Estimates, from a fitted model

For each compound: ML-estimated band gap [electron volts]; ML-estimated bulk modulus B [GPa]; ML-estimated average atomic volume [Å^3]; ML-estimated characteristic Debye temperature [kelvins]
AgCl0.94F0.06 3.17 43.6 21 152
Cs3GaSe3 2.94 15.3 39 127
Ti0.7Sb0.3O2 (P4_2/mnm) 3.03 203 10.8 688
Cs2O6SnTe 3.41 66 16.8 309
PrFe0.95Ru0.05AsO 0.31 94 17.1 318
Sm2Ti2S7 0.77 82 20 327
ZnGa2Se1.52Te2.48 (I-42m) 1.81 42.1 27 229
Ba1.7Zn0.3YTaO6 4.50 148 14.4 407
ZrNb4S8 0.40 97 18.7 371
RbLu0.6Bi0.4S2 2.05 43.3 27 224
Ba2RhTaO6 2.19 172 13.4 435
Cu1.8Ag0.2MgSnS4 1.65 65 21 296
Sn0.9966Te0.98S0.02 0.23 37.9 32 199
Cu3Sb0.98Sn0.02S4 0.86 71 19.6 302
La0.9Y0.1H3 2.02 68 11.1 400
CsO3 2.47 15.9 21 152
CuGa0.9In0.1Se2 1.59 65 22 258
Al0.7B0.3N (P6_3mc) 6.02 227 9.3 1013
Br3C3H12LaO3P6 3.83 12.8 15.3 220
Sn0.57Ge0.43O 1.47 43.2 16.3 339
WS0.09O2.91 (Pbcn) 2.54 89 14.2 364
Ge0.66Sn0.34Sb4Te7 0.37 34.8 31 171
AlAgSeO 2.32 69 17.1 246
Cs2Al0.01Sn0.99I5.97 (Fm-3m) 1.29 10.6 44 97.7
HfYb3O7 4.04 160 12.9 402
RbBrO2F2 (Cmcm) 4.97 15.0 18.6 183
BaGa2GeO6 4.59 105 13.5 428
Al0.65Sc0.35As 1.34 67 22 316
Cl6Zn4Se 4.37 23.9 24 195
In0.94Ga0.06Ag1.75Sb5.75Se11 0.97 34.0 26 171
Zn0.1Mg0.9Se 3.95 61 21 334
Ca0.02Cd0.98S 2.52 59 25 212